Estimated by a model fitted to DFT

Formula  Method  Remark  Separation work [J/m2]
YbIn(111) [Pm-3m]/FePt(101) [P4/mmm] interface  ML-r2SCAN+rVV10  -  2.63
R-3 Mo3Te4(01-12) on R-3m B(11-20)  ML-r2SCAN+rVV10  this method failed a lab check: work of separation  1.39